Surrogate-model predictions

## Rh(110) (Fm3̄m) grown on Sr₂NI(0001) (R3̄m)
surrogate r2SCAN+rVV10 results
remark: this method failed a lab check: work of separation
work of separation: 0.8 J/m²

## YOF(011̄2) (R3̄m) grown on Mg₂Si(111) (Fm3̄m)
surrogate r2SCAN+rVV10 results
work of separation: 0.88 J/m²

## KO(010) (Cmce) grown on CaSc₂O₄(001) (Pnma)
surrogate r2SCAN+rVV10 results
work of separation: 0.83 J/m²

## Pnma LaFeO3(100) on Pnma SrSnO3(101)
surrogate r2SCAN+rVV10 results
work of separation: 1.73 J/m²

## Pd₃Sn(100) (Pm3̄m) grown on AlSb(100) (F4̄3m)
surrogate r2SCAN+rVV10 results
remark: this method failed a lab check: work of separation
work of separation: 2.8 J/m²

## I4/mcm Ta2B(101) on P-3m1 Ag2F(10-10)
surrogate r2SCAN+rVV10 results
work of separation: 3.35 J/m²

## P63/mmc Ti3SiC2(0001) on R-3m Ba2NF(01-12)
surrogate r2SCAN+rVV10 results
remark: this method failed a lab check: work of separation
work of separation: 0.93 J/m²

## WSe₂(0001) (P6₃/mmc) grown on Ho₂O₂Se(0001) (P3̄m1)
surrogate r2SCAN+rVV10 results
work of separation: 0.34 J/m²

## TiSe(101̄0) (P6₃/mmc) grown on V₅Si₃(100) (I4/mcm)
surrogate r2SCAN+rVV10 results
work of separation: 2.66 J/m²

## Hf₅Ge₃(101̄0) (P6₃/mcm) grown on ZrRh₃(100) (Pm3̄m)
surrogate r2SCAN+rVV10 results
work of separation: 5.33 J/m²

## BaAg₂(011) (Imma) grown on NbGa₃(101) (I4/mmm)
surrogate r2SCAN+rVV10 results
work of separation: 1.67 J/m²

## Ni₃Se₂(101̄1) (R32) grown on OsAl₂(001) (I4/mmm)
surrogate r2SCAN+rVV10 results
remark: this method failed a lab check: work of separation
work of separation: 1.92 J/m²

## Y₃Ge₄(001) (Cmcm) grown on Sr(101̄0) (P6₃/mmc)
surrogate r2SCAN+rVV10 results
work of separation: 1.49 J/m²

## Ga(010) on Mo5Si3(101) (W5Si3 structure)
surrogate r2SCAN+rVV10 results
remark: this method has passed no lab check, and failed one on pairs that react
work of separation: 2.98 J/m²

## I41/amd Mo2N(001) on Pmmn Cu3Al(001)
surrogate r2SCAN+rVV10 results
work of separation: 2.68 J/m²

## RuAs₂(010) (Pnnm) grown on CuAlTe₂(103) (I4̄2d)
surrogate r2SCAN+rVV10 results
work of separation: 1.03 J/m²

## Ti₃AlC₂(0001) (P6₃/mmc) grown on VIr₃(100) (Pm3̄m)
surrogate r2SCAN+rVV10 results
work of separation: 6.34 J/m²

## Ir(001) on Co-ended CoSi(111) (FeSi structure)
surrogate r2SCAN+rVV10 results
remark: this method has passed no lab check, and failed one on pairs that react
work of separation: 4.79 J/m²

## MnF₂(100) (P4₂/mnm) grown on Ba₃P₁₄(010) (P2₁/c)
surrogate r2SCAN+rVV10 results
work of separation: 0.47 J/m²

## P42/mnm IrO2(100) on Fd-3m Co3O4(110)
surrogate r2SCAN+rVV10 results
remark: this method failed a lab check: work of separation
work of separation: 2.46 J/m²

## Mg(0001) (P6₃/mmc) grown on ScCl₃(0001) (R3̄)
surrogate r2SCAN+rVV10 results
remark: this method failed a lab check: work of separation
work of separation: 0.13 J/m²

## P63/mmc Mg(10-10) on Pm-3m CoAl(110)
surrogate r2SCAN+rVV10 results
work of separation: 2.3 J/m²

## NdSF(001) (P4/nmm) grown on BiOI(001) (P4/nmm)
surrogate r2SCAN+rVV10 results
work of separation: 0.42 J/m²

## P-6m2 MoP(10-11) on Cmcm ZrSi2(001)
surrogate r2SCAN+rVV10 results
work of separation: 3.16 J/m²